Provenance: each value below was estimated by a machine-learned model emulating the named method, and none was calculated or measured. Some random noise has been added.

Modelling a dopant-vacancy complex of composition SbMg3V in germanium with ML-HSE06, one finds that the total neutral-cluster binding energy is 4.8 eV.
Within the ML-HSE06 approximation, the pair dissociation energy (energy needed to split the neutral pair into isolated neutral defects) for the nearest-neighbour configuration of O substituting for S and N substituting for S in WS2 (P63/mmc) takes the value 0.4 eV.
Note that the ML-HSE06 binding energy for Mg occupying one Zr site as a nearest neighbour of the Bi_O substitutional defect in ZrO2 (P21/c) (remark: all defects neutral) is 4.0 eV.
ML-r2SCAN predicts the segregation energy (best interface site versus semiconductor bulk, negative values favour pile-up) for Ru at an interstitial site sitting between the amorphous Zr0.9Al0.1O1.95 film and the Si(001) surface (remark: an idealized interface; a learned potential made the glass) to be -0.1 eV.
The value we adopt for the ML-HSE06 defect-defect binding energy of the 1NN complex of a single Pd atom replacing Ti with substitutional N on the O site in rutile TiO2 (remark: all defects neutral) is about 0.80 eV.
Here the work of separation (relaxed separated slabs minus the joined interface, per unit area, with the impurity on its preferred side) for Ga-ended 211 MAX-type Ti2GaC(0001) coated with Pt(111), with 14.1 Mn atoms per square nanometre at the boundary (remark: not checked against measurements) is given by ML-r2SCAN as about 3.9 J/m2.
Turning to bixbyite Y2O3 containing the H_i defect and interstitial Pd as nearest neighbours, the ML-HSE06 binding energy (cost of moving the two defects far apart, all species neutral) amounts to about 1.4 eV.
The ML-HSE06 prediction for the binding energy of the Re_Ge substitutional defect with Fe at an interstitial site as its nearest neighbour in SiGe, ordered as zinc blende (the real alloy is random) (remark: all defects neutral) is 2.0 eV.
